Cs₉KFe₁₂Ag₂ (P2₁, no. 4) by ML-r2SCAN -> ΔH_f 0.26 eV/atom
GaSn₁₂Se₂₄ (R3̄, no. 148) by ML-r²SCAN+rVV10 -> ΔH_f -0.42 eV/atom
SeSn (P6̄2m, no. 189) by ML-r2SCAN -> ΔH_f -0.43 eV/atom
Co₃Zn₂N (P4₁32, no. 213) by ML-r2SCAN -> ΔH_f -0.01 eV/atom